# Neural-network predictions for possibly hypothetical materials

1. BaCaFe2S2O2 (space group Pmm2): ML-r2SCAN hole effective mass 10 m_0
2. Li3BN2 (space group P21/c): ML-r2SCAN hole effective mass 2.2 m_0
3. Sn2Hg4Bi3Se2S4Cl7 (space group P21/c): ML-r2SCAN+rVV10 hole effective mass 1.7 m_0
4. RbCa2Cl5 (space group Immm): ML-r2SCAN+rVV10 hole effective mass 3 m_0
5. SrV2ZnO6 (space group Pca2_1): ML-r2SCAN+U hole effective mass 6 m_0
6. Be2ZnSiGe2As2N4 (space group P-1): ML-r2SCAN+rVV10 hole effective mass 0.5 m_0
7. NaCaFe2MoN5 (space group C2/c): ML-r2SCAN hole effective mass 2.4 m_0
8. Na4Li2C3N2O3 (space group Pmm2): ML-r2SCAN+rVV10 hole effective mass 2.7 m_0
9. LiGaTi2O6 (space group P-31m): ML-r2SCAN hole effective mass 2.1 m_0
10. H12C20Se6I3BrO4 (space group P-1): ML-r2SCAN+rVV10 hole effective mass 3.1 m_0
11. C16H16ClNO2 (space group P-1): ML-r2SCAN+rVV10 hole effective mass 10 m_0
12. Na3Ag3ZnF8 (space group R-3m): ML-r2SCAN hole effective mass 10 m_0